Estimates, from a fitted model

Columns: ML-estimated highest zone-center phonon frequency [THz]; ML-estimated volume per atom [Å^3]; ML-estimated thermal conductivity [W m⁻¹ K⁻¹]; ML-estimated formation enthalpy [eV per atom]
fluorine (F), 33.2, 15.15, 2.3, -0.22
PbZr0.45Ti0.55O3 (lead zirconium titanium oxide), 22.6, 13.48, 1.8, -2.60
Hg6Bi5Br7 (mercury bismuth bromide), 4.85, 31.4, 0.59, -0.46
NdB4Co3O12, 40.0, 9.55, 4.8, -2.34
BiY3O6 (bismuth yttrium oxide), 19.4, 14.96, 2.1, -3.19
PtI2Br6, 7.65, 33.2, 0.78, -0.28
DyTmO3 (dysprosium thulium oxide), 18.8, 13.86, 2.9, -3.91
W0.04Bi0.96PO4, 33.3, 13.49, 2.1, -2.08
holmium hexaboride (HoB6), 39.5, 9.71, 43, -0.44
HgAsS3, 12.5, 23.4, 0.9, -0.18
Ca-Sn-Pb compound CaSn0.1Pb0.9, 5.17, 30.5, 14, -0.64
PtC2 (platinum carbide), 38.6, 11.32, 51, 0.34
Sb1.22Sn0.075Bi0.675S3.04, 9.93, 24.6, 0.74, -0.30
Eu0.4Ca0.6O0.96 (europium calcium oxide), 10.7, 15.30, 4.2, -3.25
Ba2CdO6Se, 22.8, 14.14, 2.9, -2.11
SbP0.9Ir0.1O4, 32.9, 13.91, 2.8, -1.98